Calculated results with some random noise added

formula & symmetry & system & theory & remark & result \\
\hline
β-Si3N4 & P63/m & interstitial O next to interstitial O & approximate DFT-HSE06 & O_i–O_i can rearrange into a lower defect & double acceptor level (-1/-2) above E$_{v}$ 2.74 eV \\
HfO2 & Pca21 & interstitial H next to interstitial O & approximate DFT-HSE06 & - & double donor level (+2/+1) above E$_{v}$ 0.36 eV \\